Surrogate-model predictions

Crystal & Space group & System & Functional & Remark & Result \\
\hline
monoclinic HfO2 & - & Sc_Hf substitutional defect with Cu on the Hf sublattice as its nearest neighbour & ML-HSE06 & shallow levels aren't counted & location of ε(-3/-4) above the valence band edge 3.42 eV \\
4H-SiC & - & complex of beryllium in place of one silicon atom and strontium at a silicon site & estimated HSE06 & - & fixed-charge binding energy for Be_Si(-1) + Sr_Si(0) → Be_Si–Sr_Si(-1) 1.44 eV \\
Al2O3 & - & interstitial Ge carrying total charge -2, corundum & estimated r2SCAN & - & hopping barrier for long-range diffusion 2.25 eV \\
α-quartz SiO2 & P3221 & complex of hafnium on the silicon site and yttrium substituting for silicon & ML-predicted HSE06 & shallow levels aren't counted & ε(0/-1) above the valence band maximum 2.44 eV \\